The tabulated ML-estimated bulk modulus of Ca₄Nb₂O₉ is 125 GPa.
Nominal ML-estimated bulk modulus of HfZn₁.₇Cd₁.₃: 105 GPa
Mn₂P₈Pb₉O₃₁? ML-estimated bulk modulus B is 75 gigapascals.
It is well established that the ML-estimated bulk modulus B of Sr₂AlS₆ is 53 GPa.
Update: Sc₃TaCo₈ ML-estimated bulk modulus is 165 GPa.
Per our discussion, RhB has an ML-estimated incompressibility of 274 GPa.
In what follows, the ML-estimated bulk modulus of YbO₂ is taken as 184 GPa.